Crystal	Symmetry	Functional	Mean sound speed [km/s]
CuSi3Zr	P21/m	ML-r²SCAN	4.39
Cu4InPd	C2/m	ML-r²SCAN	2.18
Ca2RhPtGa	Imm2	ML-r²SCAN	2.54
AuSc2Si2V4	I4/mmm	ML-r²SCAN	3.50
Ba4Mg3Pd	Pmm2	ML-r²SCAN	1.52
AsC3Ti4	P63/mmc	ML-r²SCAN	5.37
AgCl2I10N3Pb9	C2/m	ML-r2SCAN+rVV10	1.37
ScPdGa3	I4mm	ML-r²SCAN	2.34
F6GaGd	Fm-3m	ML-r²SCAN	3.40
Ga2ORuS2	Pbcm	ML-r²SCAN	3.34
Cs2NaScF6	R-3m	ML-r²SCAN	2.43
MgAu6Ge	I4/mmm	ML-r²SCAN	1.25
GaS8Ti4	F-43m	ML-r²SCAN	3.80
AgCa4Y3	R-3m	ML-r²SCAN	2.43
BiGeO3	Pna21	ML-r²SCAN	2.42
Bi2EuMn2	I4/mmm	ML-r²SCAN	1.75
Al6Au17Ca4Cs3In18	Pc	ML-r²SCAN	1.74
FePdTi6	Pm-3	ML-r²SCAN	2.98
AuHf2Mo	P4/mmm	ML-r²SCAN	2.12
MgAlGaTe4	Cm	ML-r2SCAN+rVV10	2.05
La3Tc7Zn2	R-3m	ML-r²SCAN	1.85
SrSb2Zn4	P42/mnm	ML-r²SCAN	2.05
C6Cr18Ga14MgNi	Cmcm	ML-r²SCAN	4.01
Ni6Rh3Sr5Zn22	Pmmm	ML-r²SCAN	2.55